Within ML-HSE06+SOC, an AlₓGa₁₋ₓN (x = 0.375)/InₓAl₁₋ₓN (x = 0.125) heterostructure (substrate: ZnO(0001)) (remark: this method failed a lab check) is found to have an electron barrier from the first layer into the second of 0.26 eV.

tetragonal La₂FeAgS (space group No. 123) was studied in ML-r2SCAN, where its plasma frequency equals 2.84 eV.

Within ML-r²SCAN with HSE06 band edges, a film of HfGe on GaN(0001) (remark: this method failed a lab check) is found to have an electron barrier of 0.66 eV.

monoclinic Cs₄CdHgPb₂O₈ (space group No. 15) was studied in ML-r²SCAN+rVV10, where its shear modulus equals 15.9 GPa.

The (001) surface of CsFe2F6 (space group Pnma) was studied in ML-r²SCAN+U, where its surface energy equals 0.37 J/m².

Within ML-r²SCAN+rVV10, amorphous B₀.₅₂C₀.₂₅N₀.₁₉Si₀.₀₄ (density 2.797 g/cm³) (remark: a learned potential made the glass) is found to have a Young's modulus of 390 GPa.

Within ML-r²SCAN with HSE06's shift, amorphous Zr₀.₇Ba₀.₃O₁.₇ (remark: a learned potential made the glass; this method failed a lab check) is found to have a predicted Tauc gap of 5.23 eV.

As_{Se} in tetragonal AgSc₂AsSe₂ (space group No. 119) was studied in ML-DD-RSH-CAM (remark: further charges may be stable), where its transition level above valence band (+1/0) equals 0.01 eV.

the Al(Mo) alloy at 450 K was studied in ML-r2SCAN, where its free energy of segregation to grain boundaries equals -0.36 eV.

orthorhombic SnBiSb₂Ir₂ (space group No. 66) was studied in ML-r²SCAN+rVV10, where its plasma frequency equals 3.49 eV.

monoclinic Fe₂Pd₅In (space group No. 12) was studied in ML-r2SCAN, where its plasma frequency equals 4.64 eV.

Within an ML model of a dielectric-dependent hybrid+SOC, a SrHfO₃/LaScO₃ heterostructure (substrate: NdScO₃(001)) (remark: this method failed a lab check) is found to have an electron barrier from the first layer into the second of 0.34 eV.

Within ML-r²SCAN+D4, triclinic Zn₄Si₁₃Ge₂As₁₀ (space group No. 1) (temperature: 300) is found to have a mean lattice thermal conductivity with one isotope of each element at 300 K by the Boltzmann equation in r2SCAN of 25.7 W/(m K).

Cr_{As} in tetragonal MgAs₂ (space group No. 98) was studied in ML-DD-RSH-CAM (remark: further charges may be stable), where its transition level above valence band (+1/0) equals 0.32 eV.

Within ML-r²SCAN+rVV10, Ba(110) on a litharge-type SnO(001) substrate (remark: this method failed a lab check) is found to have a work of separation of 0.61 J/m².

an In₀.₄₃₇₅Al₀.₀₆₂₅Ga₀.₅As/In₀.₀₆₂₅Al₀.₃₇₅Ga₀.₅₆₂₅As heterostructure (substrate: GaAs(110)) was studied in ML-HSE06+SOC (remark: this method failed a lab check), where its electron barrier from the first layer into the second equals 0.48 eV.

Within ML-r2SCAN, orthorhombic TaIrMn (space group No. 62) is found to have a formation energy of -0.45 eV per atom.

Within ML-r²SCAN+rVV10, amorphous Si₀.₆₄Ge₀.₂₃B₀.₁₃OxNy (N/(N+O) = 0.5) (remark: a learned potential made the glass) is found to have a Young's modulus of 131 GPa.

Within ML-r²SCAN+rVV10, orthorhombic HfMoCo₂Si₂ (space group No. 26) is found to have a shear modulus of 129 GPa.

hexagonal MnAg₇Br₉ (space group No. 186) was studied in ML-r²SCAN and r²SCAN+rVV10, where its static dielectric constant equals 6.9.

Within ML-r2SCAN, a film of HfGe₂ on AlGaN₂(0001̄) is found to have an interface energy of 0.54 J/m².

Within ML-HSE06, the (10-2) surface of Rb2F5 (space group P-1) (from the bulk band edges) is found to have an ionization potential of 8.51 eV.

tetragonal Sc₁₂In₂Ga₂BAs₃ (space group No. 123) was studied in ML-r2SCAN, where its plasma frequency equals 1.54 eV.

Within ML-r2SCAN, C and N on each other's sites in cubic Sc₄CN₃ (space group No. 221) (charge: 0) is found to have an energy to exchange two nearby atoms of -0.06 eV.